# Learned estimates of DFT results (not simulated directly)

With ML-r2SCAN+rVV10, we obtain for rhombohedral W6MoSi14N28 [R3, #146] an electron effective mass of 1.52 electron masses.